Neither calculated nor measured, every value below is a machine-learned model's estimate of what the named method would find. Some random noise has been added.

The surrogate HSE06 interstitial trapping energy for the complex formed when the Pt interstitial joins a vacant site bordered by one Be in substitutional positions in silicon (remark: all defects neutral) is 5.1 eV.
Property: interstitial trapping energy (energy before capture minus energy after, neutral charge states throughout); system: the defect in silicon made by adding interstitial Cu to the dopant-decorated vacancy ZnV; surrogate HSE06 value: about 3.5 eV.
The surrogate HSE06 result for the binding energy of a complex of a substitutional As atom and a single O interstitial at nearest-neighbour separation in germanium (remark: all defects neutral) is 0.7 eV.
Result for Se on the Si sublattice adjacent to C substituting for Ge in SiGe (remark: all defects neutral), surrogate HSE06 level, defect-defect binding energy: about 1.1 eV.
Using surrogate HSE06, we find that the neutral complex binding energy for substitutional Sc and the W_i defect in adjacent positions in the Si lattice is 2.3 eV.
The neutral-pair binding energy obtained with surrogate HSE06 for substitutional Mn immediately neighbouring one Cu atom in an interstitial position in germanium is 1.5 eV.
The entry for a vacancy whose nearest neighbours include one S and two B in Ge (Fd-3m) records the surrogate HSE06 total association energy (energy released when the vacancy and all dopants come together, all species neutral) as 2.6 eV.
Using surrogate HSE06, we find that the pair binding strength (energy by which the neutral pair lies below its separate neutral constituents) for an interstitial Zn atom as a nearest neighbour of an extra vanadium atom between lattice sites in SiGe (F-43m) is 0.9 eV.
Evaluating the binding energy (cost of moving the two defects far apart, all species neutral) for the Sn_Ge substitutional defect paired with Sc at a site normally held by Si at nearest-neighbour distance in SiGe, ordered as zinc blende (the real alloy is random) with surrogate HSE06 gives about 0.12 eV.
We consider an extra H atom between lattice sites trapped by the dopant-decorated vacancy Zn4V in Ge (Fd-3m), for which the surrogate HSE06 neutral-interstitial binding energy is 2.40 eV.
The surrogate HSE06 data give the neutral complex binding energy for the nearest-neighbour configuration of the S_Ge substitutional defect and substitutional Bi in germanium as 1.0 eV.
The short answer is that the surrogate HSE06 pair dissociation energy (energy needed to split the neutral pair into isolated neutral defects) for one Fe atom in place of a host Si atom next to a single Pt interstitial in SiGe (F-43m) is 1.5 eV.
